A fitted model's guesses (not first-principles results)

With ML-r2SCAN+U, we obtain for CuTl2(P2O7)2 (space group P21/c) a hole mass of 9.8 m_e.
Calculations on the lanthanum rhodium germanide La4RhGe (space group C2/c) with ML-r2SCAN yield a plasma frequency of 2.07 eV.
With ML-r2SCAN+rVV10, we obtain for amorphous As30Sb29Se20Te21 (remark: a learned potential made the glass) a formation energy of 0.02 eV/atom.
With an ML model of the study of a defect (r2SCAN, against HSE06's band edges), we obtain for N on O's site in SrHfO3 (space group Pnma) (remark: further charges may be stable) a defect's formation energy in mid-gap, under the growth that favours it of 1.20 eV.
With ML-r2SCAN, we obtain for a neutral vacancy on the boron sublattice in Ti2InGeB2 (space group Pn-3m) (μ_B at the B-rich limit) a formation energy of 1.54 eV.
Calculations on the In0.1875Ga0.8125P/AlAs0.25P0.3125Sb0.4375 heterojunction, pseudomorphic on GaAs(001) with ML-HSE06 + SOC (remark: this method failed a lab check) yield an electron barrier from the first layer into the second of -0.21 eV.
Calculations on the lithium aluminum hydride Li5AlH8 (space group Cmmm) with ML-r2SCAN yield a formation energy of -0.37 eV per atom.
Calculations on Nb3Ru4Zn intermetallic (space group I4/mmm) with ML-r2SCAN yield a plasma frequency of 3.15 eV.
Calculations on the (010) surface of niobium platinum carbide Nb15PtC8 (space group Cm) with an ML model of the study of adsorption in HSE06 (starting from r2SCAN's structures) yield an adsorption energy of OH by HSE06 of -2.29 eV.
Calculations on La6CuW2O13Cl5 (1-11) (space group P-1) with ML-r2SCAN+rVV10 yield a surface energy of 0.83 J/m².
Calculations on the calcium manganese plutonium oxide Ca2MnPuO6 (space group P21/c) with ML-r2SCAN+U (remark: without LO-TO splitting) yield a highest zone-center phonon frequency of 659 cm⁻¹.
With ML-r2SCAN+U, we obtain for the magnesium cobalt oxide Mg2Co3O8 (space group P-1) a shear modulus of 73 GPa.